Rough figures, taken from calculations and perturbed at random.

Estimated ΔEm for migration in the (0 0 1) plane for interstitial As (As(i)) diffusion in GaN (q = -1) (remark: In r2SCAN a form with the displaced host atom further from the guest, or the host further rearranged, lies up to 0.3 eV below the lowest compact form) (approximate DFT-r2SCAN): about 1.42 eV.
The approximate DFT-HSE06 functional places the (4+/2+) charge transition level above the VBM for F(O)–N(O) in o-HfO2 (Pca21) at about 1.2 eV.
The predicted (1+/0) charge transition level above the VBM for As(Si)–C(i) in Si, using approximate DFT-HSE06, is 0.5 eV.
For the valence band offset of Mo0.5W0.5Se2 with respect to WSi2N4 of a WSi2N4/MoxW1−xSe2 (x = 0.5) heterobilayer (remark: this method failed a lab check: barrier for holes), approximate r²SCAN+rVV10 with HSE06 band edges yields about 0.60 eV.
This section concerns C(Si)–S(O) in quartz (SiO2) (P3221) (remark: C_Si–S_O can rearrange into a lower defect), whose (1+/0) charge transition level below the CBM in approximate DFT-HSE06 is 6.23 eV.
The approximate DFT-HSE06 E(solute at interface) − E(solute in bulk In0.5Al0.5As) for the Be-on-Al or Be-on-In substitutional defect at the interface of In0.5Al0.5As on (001) InP (1.43×10¹⁴ atoms/cm²) is 0.04 eV.
The approximate dielectric-dependent hybrid + spin-orbit coupling functional places the valence band offset of β-Al0.25In0.5Ga1.25O3 with respect to β-Al0.25In0.25Ga1.5O3 for β-Al0.25In0.5Ga1.25O3/β-Al0.25In0.25Ga1.5O3 on a (010) β-Al0.25In0.5Ga1.25O3 substrate (remark: this method failed a lab check: barrier for holes) at about 0.27 eV.
As for diffusion of the Pt(Al)-v(Al) complex in Al, the vacancy formation energy (VFE) with approximate DFT-r2SCAN comes out at about 0.4 eV.
